In7Cr9S24 (Cm) by ML-r²SCAN (remark: without LO-TO splitting) → highest zone-center phonon 380 cm-1
TlTa3PuCl11 (Pnma) by ML-r²SCAN+U → hole mass 10.2 m_e
O23H14N2 (P21) by ML-r²SCAN+rVV10 → electron effective mass 21.3 m_e
KCuAuO4 (Cmme) by ML-DD-r²SCANH with spin-orbit coupling → estimated band gap 2.66 eV
Mo (Im-3m), dilute Ga solute by ML-r²SCAN → heat of solution from its element -0.22 eV
monolayer PtS2 on PtTe by ML-r²SCAN+rVV10 with HSE06 band edges (remark: this method failed a lab check) → electron barrier 0.83 eV
NaI(110) (Fm-3m) on CaMg2Sb2(0001) (P-3m1) by ML-r²SCAN+rVV10 with HSE06 band edges → valence offset (film less substrate) -2.76 eV
RbScTeS (R-3m), point defect v_{Sc} by ML-r²SCAN with HSE06 band edges (remark: further charges may be stable) → transition level above valence band (0/-1) 0.23 eV